Estimates, from a fitted model

# ML-estimated formation enthalpy [eV/at.]; ML-estimated thermal conductivity [W/mK]; ML-estimated Young's modulus [GPa]; ML-estimated T_m [kelvins]; ML-estimated Debye temperature Θ_D [K]
Cs3P: -0.39 0.492 14 750 108
MnNi2: -0.13 50.0 200 1600 426
Zr<sub>0.9</sub>Nb<sub>0.1</sub>Br<sub>2.87</sub>: -1.58 0.97 24 880 152
CsSn<sub>0.4</sub>Pb<sub>0.6</sub>Br<sub>3</sub>: -1.39 0.336 21 810 129
terbium diselenide (TbSe<sub>2</sub>): -1.75 9.8 100 1800 246
GaPb: 0.01 17.3 45 390 142
NaAs<sub>3</sub>S<sub>5</sub>: -0.40 1.18 28 630 211
NiBa<sub>2</sub>F<sub>6</sub>: -3.52 2.28 80 1500 322
Sb<sub>3</sub>Ru: -0.23 4.72 140 1300 269
K2GeH6: -0.13 1.90 26 600 305
Sm<sub>2</sub>Br<sub>3</sub>N<sub>5</sub>: -1.07 2.22 52 990 222
Cu2.4Lu0.6NO0.396: -0.66 2.44 120 1500 289
RbCS<sub>2</sub>: -0.57 1.26 15 610 163
FeAl<sub>2</sub>Nd<sub>3</sub>O<sub>9</sub>: -3.36 3.88 250 2100 548
CsIF<sub>2</sub> (R-3m): -1.99 0.71 19 590 137
TlICl<sub>2</sub>: -0.68 0.52 15 430 108